These calculated values have been blurred a little, so none is exact

## HfO2 [Pca21], Ti in place of one Hf atom beside substitutional Al on the Hf sublattice
approximate HSE06 results
charge-conserving binding energy for Al_Hf(-1) + Ti_Hf(0) → Al_Hf–Ti_Hf(-1): 0.29 eV

## alpha-quartz SiO2 [P3221], Ga_Si-K_i complex
approximate HSE06 results
remark: the host may rearrange around Ga_Si–K_i(-2); some electrons of Ga_Si–K_i(-2) may be the host's own; the host may rearrange around K_i(-1)
binding energy (positive if they attract) (Fermi level at the conduction band's bottom): 0.22 eV